Estimates for ideal, clean interfaces

Task: estimate the estimated r²SCAN+rVV10 result for C2/m NbAs2(20-1) on C2/m MgMoO4(010) (remark: this method failed a lab check: work of separation).
Answer: work of separation 0.45 J/m²